Values estimated by a neural network for materials that may not exist (not simulated directly)

ML-r2SCAN+rVV10 with HSE06 band edges run on In2AlN3 (space group I-4m2), Al vacancy, in the growth that favours it most (remark: further charges may be stable) finished: formation energy with the Fermi level at midgap = 4.99 eV
ML-r2SCAN with HSE06 band edges run on Ag2AuPSe4 (space group Pmn21), Mg on Ag's site, in the growth that favours it most (remark: further charges may be stable) finished: formation energy with the Fermi level at midgap = 0.78 eV
ML-r2SCAN with HSE06 band edges run on hexagonal O₉Sr₄Ta₂ (space group P6₃/m), N dopant on an O site (NO), optimal growth conditions for forming the defect (remark: further charges may be stable) finished: formation energy with the Fermi level at midgap = 1.50 eV
ML-r2SCAN+rVV10 with HSE06 band edges run on BaCaTe4 (space group I422), Ba vacancy, in the growth that favours it most (remark: further charges may be stable) finished: formation energy with the Fermi level at midgap = 0.18 eV